Machine-learning estimates, not calculations

- CoPt(101) [P4/mmm] covered by YbHg(110) [Pm-3m]: estimated r2SCAN+rVV10 work of separation 2.9 J/m²